Rough figures, taken from calculations and perturbed at random

formula, symmetry, case, method, remark, result
ferroelectric orthorhombic hafnium oxide, -, (F_O–V_Hf) defect complex, approximate DFT-HSE06, F_O–v_Hf can rearrange into a lower defect, E_c − ε(-3/-1) 4.6 eV
β-Ga2O3, C2/m, Mg on Ga's site next to Mg on Ga's site, approximate DFT-HSE06, -, pairing energy for Mg_Ga⁻¹ + Mg_Ga⁰ → (Mg_Ga-Mg_Ga)⁻¹ (energy released on pairing) 0.14 eV
4H-silicon carbide, P63mc, (C_Si–Mg_Si) defect complex, approximate DFT-HSE06, -, pairing energy for E_F at the CBM (energy released on pairing) 0.5 eV
θ-alumina, -, "In_i diffusion, triply positive", approximate DFT-r2SCAN, "The r2SCAN search in the smaller supercell gave a path whose top lies 0.5 eV above this path's highest saddle in that same cell; In r2SCAN a form with the displaced host atom further from the guest, or the host further rearranged, lies up to 0.5 eV below the lowest compact form; The r2SCAN search in 100 sites also met a path whose top is at only about 0.8 eV", barrier to migration in the [0 1 0] direction 1.29 eV
α-quartz silica, -, "Ca_i diffusion, doubly positive", approximate DFT-HSE06, -, barrier to migration in the [0 0 1] direction 0.61 eV
HZO, Pc, "(Y_Zr–Y_Zr) defect complex, ordered arrangement of the alloy atoms", approximate DFT-HSE06, -, pairing energy for E_F at midgap (energy released on pairing) -0.12 eV
fluorite-type nickel disilicide, -, vacancy-mediated vanadium diffusion on the Ni sublattice, approximate DFT-r2SCAN, "The search reached its limit of time before it had tried every likely hop, so a lower path is likelier than usual; The final single points moved r2SCAN's barrier by +0.37 eV, so it depends on the k-points, or on which electronic state a run finds; In r2SCAN the search met a form with two or more host atoms on other elements' sites, 2.4 eV under the path's top", energy barrier for three-dimensional migration 3.43 eV
orthorhombic disilicon dinitride oxide, -, "B_i diffusion, singly negative", approximate DFT-HSE06, -, E_mig within the (0 0 1) plane 3.73 eV
gallium arsenide, -, (V_Ga–Li_i) defect complex, approximate DFT-HSE06, the atom fills the vacancy; v_Ga can rearrange into a lower defect, pairing energy for neutral defects (energy released on pairing) 2.14 eV
monoclinic zirconia, P21/c, (Ga_Zr–Si_Zr) defect complex, approximate DFT-HSE06, -, pairing energy for Ga_Zr⁰ + Si_Zr⁰ → (Ga_Zr-Si_Zr)⁰ (energy released on pairing) 1.26 eV
α-quartz GeO2, P3121, Hf on Ge's site next to N on O's site, approximate DFT-HSE06, the host may rearrange around Hf_Ge–N_O(+2), E_c − ε(+1/+2) 3.56 eV
gallium nitride, -, (Cd_Ga–Mg_Ga) defect complex, approximate DFT-HSE06, -, pairing energy for E_F at midgap (energy released on pairing) -0.7 eV
A-type lanthanum oxide, -, (Ge_La–N_O) defect complex, approximate DFT-HSE06, Ge_La–N_O(+8) may not be converged; Ge_La–N_O(+6) may not be converged, ε(+6/+8) − E_v 0.89 eV
magnesium oxide, -, (N_O–Na_Mg) defect complex, approximate DFT-HSE06, -, ε(-2/-1) − E_v 3 eV
cubic yttrium oxide, -, (Ca_Y–N_O) defect complex, approximate DFT-HSE06, -, pairing energy for Ca_Y⁻¹ + N_O⁰ → (Ca_Y-N_O)⁻¹ (energy released on pairing) -0.04 eV
indium phosphide, -, (Sn_In–H_i) defect complex, approximate DFT-HSE06, -, pairing energy for E_F at the CBM (energy released on pairing) 1.14 eV